All results below come from a machine-learned surrogate that estimates what the named method would give; none is a calculation or measurement. Some random noise has been added.

The segregation energy (final minus initial energy as the dopant leaves the semiconductor interior for the best interface site) obtained with estimated r2SCAN for Se occupying one Ge site where YSi (CrB type) meets Ge(110) (remark: an idealized interface) is -3.22 eV.
This section concerns one Cr atom in an interstitial position placed at the ScNiSi-on-Si(001) interface (remark: an idealized interface), whose interfacial segregation energy in estimated r2SCAN is -1.22 eV.
We report the estimated r2SCAN+rVV10 work of separation after relaxation for the Ru(0001)/rock salt-type ZrC(110) interface with a sheet density of 9.6e14 Cr atoms per cm² (remark: this method has passed no lab check, and failed one on pairs that react) as about 5.1 J/m2.
Modelling Au on the Si sublattice adjacent to the Cd-on-Si substitution in SiGe, ordered as zinc blende (the real alloy is random) with estimated HSE06, one finds that the neutral-pair binding energy (positive when the pair is more stable than its separate neutral parts) is about 0.53 eV.
Modelling a layer of Ru(0001) on a substrate of matlockite-type BiOCl(001) with N at an areal density of 7.3 nm^-2 sandwiched between them (remark: not checked against measurements) with estimated r2SCAN, one finds that the relaxed work of separation is 0.0 J/m2.
Applied to one S atom in an interstitial position as a nearest neighbour of the Ni-on-Ge substitution in SiGe, estimated HSE06 gives the neutral binding energy (referenced to the two isolated neutral defects, positive if pairing is favoured) as 1.2 eV.
The estimated r2SCAN+rVV10 prediction for the relaxed adhesion energy (work per area to split the interface, minimized over which surface keeps the impurity) of Zr-ended 211 MAX-type Zr2SnC(0001) covered first with 10.2 Cl atoms per square nanometre and then with Pb(111) (remark: this method has passed no lab check, and failed one on pairs that react) is about 0.33 J/m2.
